Estimates, from a fitted model

compound | ML-estimated band gap [electron-volts]
Sb0.24Ga0.39In0.61As0.76 | 0.46
CeYSe3 | 1.2
Cs3Na(WS4)2 (P-3m1) | 2.5
LaMoN3 | 1.1
Eu0.85Sr0.15H2 | 1.8
Rb3AsW12O40 | 3.1
BrI3O4Y4 | 4.7
Ag2Bi0.9La0.1O3 (#34) | 1.4
ZnBi1.5La0.5B2O7 | 3.4
FeBi2O6 (#136) | 1.1
Rb2NaSmCl6 | 6.3
BaLa1.8Ce0.2PdO5 | 2.5
K2PdBr2.42Cl1.58 | 1.7
Ag3In3Se8Si | 1.6
CuP0.1Ta0.9N2 | 1.6
KSr0.95Mg0.05AsS4 | 2.8
SmLuO3 | 5.5
Na4Si2Se5 | 2.9
CrSiSe3 | 1.1
Al0.98Ga0.02As | 2.2
Ba0.03Eu0.97O | 1.1
Zn2P2PbO8 | 4.6
Al0.96In0.04Te | 1.9
Ba1.88Ru0.4662Mo0.2738Fe0.38BO5 | 1.5
V7.2Nd0.8O15 | 0.62
Sb2Te2.7Se0.3 | 0.33
Sr2Ni0.8Mg0.2TeO6 | 3.9
Al6BaSe14SnZn2 | 2.6
Si2NiS5 | 1.8
BaLaGaS4 | 3.3
Ce6Al2ZnS13 | 2.3
MnSiPd5Se8 | 0.8